Machine-learning estimates for materials that may not exist (not simulated directly).

compound	symmetry	case	functional	result
HgGaAlS₄	No. 82	-	ML-HSE	estimated min. direct gap 3.09 eV
FeCoO₂	No. 119	-	ML-r²SCAN	maximum local moment m_max 3.45 μ_B
Zr(CO₃)₂	No. 205	-	ML-r²SCAN	cohesive energy 6.38 eV atom⁻¹
Zr3HgH6CN8	I41/a	-	ML-r2SCAN + SOC	spin-splitting energy ΔE (CB) 0.0 meV
NiPd₇	No. 225	-	ML-r²SCAN	reflectance at a wavelength of 550 nm 71.1 %
La5CrMg4	I-42m	-	ML-r²SCAN	elastic stiffness constant C33 47 GPa
Mo4MnSiC2	I4/mcm	-	ML-r²SCAN	universal anisotropy index (5G_V/G_R + K_V/K_R − 6) 0.251
Sr7ZrP6	Pbcn	-	ML-r2SCAN shifted to the HSE06 gap	long-wavelength index of refraction 2.73
Ni₂Bi₃As₂PO₁₂	No. 1	-	ML-r²SCAN	phonon free energy F_ph(600 K) -61 meV per atom
Ta₆NiOs	No. 200	-	ML-r²SCAN	reflectance at a wavelength of 550 nm 64.2 %
Sc₃TeH₃Se₆	No. 15	calculated at 300 K	ML-r2SCAN+rVV10	frequency at 50% cumulative lattice thermal conductivity 36.0 cm-1
InGaNi₃S₄O₃	No. 160	-	ML-r²SCAN	Curie–Weiss temperature -162 K
Sc₅Co₂Ga	No. 140	-	ML-r²SCAN	largest magnetic moment from the spin density integrated over an atomic sphere 0.89 μ_B
Ni₃Zn	No. 59	-	ML-r²SCAN	bare intraband plasma frequency ħω_p 4.71 eV
TiOBr	No. 59	-	ML-r2SCAN+U+rVV10 shifted to the HSE06 gap	estimated absorption onset relative to the band gap 0.561 eV
Sc₈RhGa₂	No. 12	-	ML-r²SCAN	B/G ratio 2.21